NiBe₂O₃ (Cmc2₁, No. 36), carriers: holes by ML-HSE06 with spin-orbit coupling where it matters, averaged at 300 K, over all directions -> mean hole mass in HSE06 3.5 mₑ
a-ZrO₂/PtTa interface by ML-DFT (r2SCAN) (remark: a learned potential made the glass; this method failed a lab check) -> effective work function 4.14 eV
bilayer BiBr₃ by ML-r²SCAN+rVV10 (remark: this method failed a lab check) -> work of separation 0.179 J/m²
C2H3O3PSn (R-3) by ML-hybrid DFT (HSE06) -> predicted band gap 4.98 eV
W₃SO₁₂ (P1, No. 1) by ML-r²SCAN+rVV10 -> formation energy -2.04 eV per atom
Ga₆Al₆La (101) (Immm, No. 71) by an ML model of the study of adsorption in HSE06 (starting from r²SCAN's structures) -> adsorption energy of H by HSE06 -0.09 eV
single-layer WSi₂N₄ on a TaS₂ electrode by ML-r²SCAN+rVV10 -> unrelaxed work of separation 0.33 J/m²
As₂WO₁₂P₂ (Pbcn, No. 60), Tb_As defect by ML-r²SCAN with HSE06 band edges (remark: further charges may be stable; 4f levels left out) -> transition level above valence band (0/-1) 1.91 eV
Hf₁₅CaO₃₁ (P1, No. 1), Ca_Hf + Hf_Ca antisite pair, charge: 0 by ML-DFT (r2SCAN) -> energy to exchange two nearby atoms 1.09 eV
BGO (Bi₄Ge₃O₁₂) (I4̄3d, No. 220), (211)-oriented surface by ML-DFT (r2SCAN) -> ionization potential 6.39 eV
NaSrF3 (Pm-3m) by ML-hybrid DFT (HSE06) -> electronic permittivity 1.95
ordered Mg₀.₄Hg₀.₆Al₂SiAs₄ (P2₁/c, No. 14) by ML-r²SCAN+rVV10 -> shear modulus 37.7 GPa
amorphous Ge₄₁Si₆Sb₁₆Se₁₉S₁₈ (at.%) by ML-r²SCAN+D3 (remark: a learned potential made the glass) -> formation energy -0.09 eV/atom
tetragonal TiGa₃(101)/orthorhombic Hf₃AlN(010) interface by ML-r²SCAN+rVV10 (remark: this method failed a lab check) -> work of separation 4.08 J/m²
Sc3RuAl3Ge2 (R3m) by ML-DFT (r2SCAN) -> bulk modulus 108 GPa
junction between CdSe₁₋ₓTeₓ (x = 0.625) and Hg₀.₆₂₅Cd₀.₃₇₅S₀.₀₆₂₅Te₀.₉₃₇₅, coherently strained to (001)-oriented Cd₀.₅₆₂₅Mg₀.₄₃₇₅Te by ML-HSE06+SOC (remark: this method failed a lab check) -> electron barrier from the first layer into the second -0.53 eV